# Machine-learning estimates for real and hypothetical materials (not calculations)

We ran ML-r2SCAN on the neutral nitrogen vacancy in HfTaN2 (No. 166) (N-rich regime) and found that its formation enthalpy is 1.98 eV.

When the neutral sulfur vacancy in GaNbS4 (No. 63) (S-rich regime) is calculated with ML-r2SCAN, the formation enthalpy is 0.94 eV.

When the neutral oxygen vacancy in Cs3IrO5 (No. 63) (O-rich regime) is calculated with ML-r2SCAN, the formation enthalpy is 0.90 eV.

When the neutral nitrogen vacancy in LaSc2Al3Ga6N12 (No. 14) (N-rich regime) is calculated with ML-r2SCAN, the formation enthalpy is 3.21 eV.

We ran ML-r2SCAN on the neutral silicon vacancy in gamma-iron disilicide (Si-rich regime) and found that its formation enthalpy is 1.51 eV.

We ran ML-r2SCAN on the neutral oxygen vacancy in C15H13N3O5 (No. 2) (O-rich regime) and found that its formation enthalpy is 1.35 eV.

We ran ML-HSE06+D3 on the neutral tellurium vacancy in LuInTe3 (No. 36) (Te-rich regime) and found that its formation enthalpy is 1.90 eV.

When a neutral Al vacancy in LiAl (Fd-3m) (Al-rich) is calculated with ML-r2SCAN, the formation enthalpy is 1.13 eV.

When a neutral O vacancy in Ta3NbP4O20 (P1) (O-rich) is calculated with ML-r2SCAN, the formation enthalpy is 4.34 eV.

We ran ML-r2SCAN on a neutral La vacancy in LaAl2Sn2 (P-3m1) (La-rich) and found that its formation enthalpy is 2.73 eV.

We ran ML-r2SCAN on the neutral silicon vacancy in SrNi2Si2 (No. 139) (Si-rich regime) and found that its formation enthalpy is 2.26 eV.

When the neutral manganese vacancy in manganese diselenide (MnSe2) (No. 205) (Mn-rich regime) is calculated with ML-r2SCAN, the formation enthalpy is 2.09 eV.

We ran ML-r2SCAN on the neutral antimony vacancy in MnPd14Sb (No. 123) (Sb-rich regime) and found that its formation enthalpy is 3.09 eV.

We ran ML-r2SCAN on the neutral zinc vacancy in DyZnSn (No. 186) (Zn-rich regime) and found that its formation enthalpy is 0.79 eV.

When the neutral lanthanum vacancy in La6NbCr4Cu4Pd14 (No. 229) (La-rich regime) is calculated with ML-r2SCAN, the formation enthalpy is 3.35 eV.

We ran ML-r2SCAN+rVV10 on the neutral sulfur vacancy in molybdenum sulfide selenide (MoSeS) (No. 160) (S-rich regime) and found that its formation enthalpy is 3.25 eV.